## amorphous Si75Mg25 oxide
an ML model of a learned potential results
mass per unit volume: 2.34 g/cm3

## amorphous Si51Pt24Ti18Ta7 oxide
an ML model of a learned potential results
mass per unit volume: 3.48 g/cm3

## a-Ge25Si15Se60
an ML model of a learned potential results
mass per unit volume: 3.91 g/cm3

## a-Ge38As17Te45
an ML model of a learned potential results
mass per unit volume: 5.23 g/cm3

## a-Si5As8Te4S83
an ML model of a learned potential results
mass per unit volume: 2.31 g/cm3

## amorphous 57.5Y2O3·42.5SiO2
an ML model of a learned potential results
mass per unit volume: 4.54 g/cm3

## a-Al0.5Si0.5O1.295N0.304
an ML model of a learned potential results
mass per unit volume: 2.69 g/cm3

## a-Ge22Sb10Se68
an ML model of a learned potential results
mass per unit volume: 4.25 g/cm3